Surrogate-model predictions

wurtzite GaN (space group P6₃mc, no. 186), boron atom occupying a gallium lattice site adjacent to a copper interstitial defect / surrogate HSE06 / binding energy (positive if bound) for B_Ga[0] + Cuᵢ[+] → (B_Ga–Cuᵢ)[+]: 0.83 eV
HfZrO4 (space group Pc), Na on Hf's site next to interstitial Hf, an ordered alloy / ML-predicted HSE06 / binding energy (positive if bound) for Na_Hf[3−] + Hfᵢ[−] → (Na_Hf–Hfᵢ)[4−]: 0.32 eV
HfO2 (space group Pca21), C on O's site next to interstitial Be / ML-estimated HSE06 / binding energy (positive if bound) for C_O[2−] + Beᵢ[2−] → (C_O–Beᵢ)[4−]: -0.02 eV
4H-SiC, germanium atom occupying a carbon lattice site adjacent to a vanadium atom occupying a silicon lattice site / surrogate HSE06 / binding energy (positive if bound) for EF at the CBM: 0.34 eV
wurtzite AlN, vacancy on the nitrogen sublattice adjacent to a carbon interstitial defect / ML-estimated HSE06 / binding energy (positive if bound) for V_N[+] + Cᵢ[+] → (V_N–Cᵢ)[2+]: 1.69 eV
α-SnO (space group P4/nmm), P on O's site next to Sr on Sn's site / ML-estimated HSE06 / binding energy (positive if bound) for P_O[−] + Sr_Sn[0] + 2 h⁺ → (P_O–Sr_Sn)[+]: 0.47 eV
α-Al₂O₃, gallium atom occupying an aluminum lattice site adjacent to a manganese interstitial defect / ML-estimated HSE06 / binding energy (positive if bound) for Ga_Al[0] + Mnᵢ[2+] → (Ga_Al–Mnᵢ)[2+]: 0.12 eV
cubic Y2O3 (space group Ia-3), Ti on Y's site next to interstitial Be / surrogate HSE06 / binding energy (positive if bound) for Ti_Y[0] + Beᵢ[2+] → (Ti_Y–Beᵢ)[2+]: 0.53 eV
zincblende SiGe, aluminum atom occupying a germanium lattice site adjacent to an iron interstitial defect, chemically ordered alloy / surrogate HSE06 / binding energy (positive if bound) for EF at midgap: 0.55 eV
bixbyite In₂O₃, carbon atom occupying an indium lattice site adjacent to a gallium atom occupying an oxygen lattice site / ML-HSE06 / binding energy (positive if bound) for C_In[+] + Ga_O[3+] → (C_In–Ga_O)[4+]: 1.75 eV
cassiterite (SnO₂), lithium atom occupying a tin lattice site adjacent to a lithium interstitial defect / ML-HSE06 / binding energy (positive if bound) for neutral defects: 3.3 eV
CuAu-type InGaAs₂, lithium atom occupying a gallium lattice site adjacent to a nickel atom occupying a gallium lattice site, chemically ordered alloy / estimated HSE06 / binding energy (positive if bound) for Li_Ga[−] + Ni_Ga[−] → (Li_Ga–Ni_Ga)[2−]: -0.11 eV
Si-I, substitutional zinc atom adjacent to a manganese interstitial defect / ML-estimated HSE06 / binding energy (positive if bound) for Zn_Si[−] + Mnᵢ[2+] → (Zn_Si–Mnᵢ)[+]: 2.03 eV
zinc-blende GaAs (space group F-43m), O on As's site next to Y on Ga's site / ML-estimated HSE06 / binding energy (positive if bound) for neutral defects: 1.06 eV
zincblende CdTe, gallium atom occupying a cadmium lattice site adjacent to a molybdenum atom occupying a cadmium lattice site / estimated HSE06 / binding energy (positive if bound) for Ga_Cd[+] + Mo_Cd[+] → (Ga_Cd–Mo_Cd)[2+]: -0.19 eV
alpha-quartz SiO₂, arsenic atom occupying a silicon lattice site adjacent to a sodium interstitial defect / ML-HSE06 / binding energy (positive if bound) for As_Si[+] + Naᵢ[+] → (As_Si–Naᵢ)[2+]: -1.27 eV